Estimated by a model fitted to DFT

Calculations on the interstitial Pt atom in charge state +2 in ZrO2 (tetragonal) with ML-predicted r2SCAN yield a migration barrier of 2.23 eV.
With ML-HSE06, we obtain for the Li-on-Hf substitution paired with a single H interstitial at nearest-neighbour distance in monoclinic HfO2 (remark: shallow levels aren't counted) an energy of the +1/0 transition above the valence band top of 0.77 eV.
With ML-predicted HSE06, we obtain for the nearest-neighbour configuration of the Be-on-Ge substitution and a single Ge vacancy in rutile GeO2 [P42/mnm] a stabilization energy of the pair in Be_Ge(-2) + v_Ge(-1) → Be_Ge–v_Ge(-3) of 0.3 eV.
Calculations on the Nb_Ti substitutional defect immediately neighbouring one W atom in place of a host Ti atom in anatase TiO2 [I41/amd] with ML-estimated HSE06 (remark: shallow levels aren't counted) yield a +2/+1 charge-state transition energy above the VBM of 3.48 eV.
Calculations on a Se substitutional on O next to the vanadium interstitial in zinc oxide (ZnO) with ML-predicted DFT-HSE06 (remark: shallow levels aren't counted) yield a (+2/+3) CTL above the VBM of 1.23 eV.
Calculations on the Be_i defect directly beside the Ta-on-Zr substitution in Hf0.5Zr0.5O2 in hafnia's polar orthorhombic form, with Hf and Zr in alternate (001) planes with estimated HSE06 (remark: shallow levels aren't counted) yield a +1/0 thermodynamic level (from VBM) of 4.55 eV.
Calculations on a nearest-neighbor pair of interstitial O and substitutional Li on the Al sublattice in corundum (Al2O3) with ML-estimated HSE06 yield a defect-pair binding energy for Li_Al(-1) + O_i(0) → Li_Al–O_i(-1) of 1.61 eV.
Calculations on substitutional Mg on the Ga sublattice paired with Mo substituting for Ga in wurtzite GaN with estimated HSE06 (remark: shallow levels aren't counted) yield a +2/+1 charge-state transition energy above the VBM of 1.23 eV.
Calculations on Fe substituting for Si directly beside P on the Si sublattice in β-Si3N4 with surrogate HSE06 yield a binding energy of the complex formed via Fe_Si(-2) + P_Si(-1) → Fe_Si–P_Si(-3) of -0.21 eV.
With ML-predicted HSE06, we obtain for a Li atom occupying a Si site next to Si in place of one C atom in 4H-SiC a binding energy (positive if they attract) (Fermi level at the conduction band's bottom) of 0.09 eV.
Calculations on a complex of Al substituting for Si and Cl in place of one Si atom in c-Si with ML-estimated HSE06 yield a stabilization energy of the pair in Al_Si(-1) + Cl_Si(+2) → Al_Si–Cl_Si(+1) of 1.83 eV.
Calculations on Be occupying one Si site as a nearest neighbour of one Hf atom in place of a host Si atom in alpha-quartz SiO2 [P3221] with ML-predicted HSE06 yield an association energy for Be_Si(-2) + Hf_Si(0) → Be_Si–Hf_Si(-2) of 0.26 eV.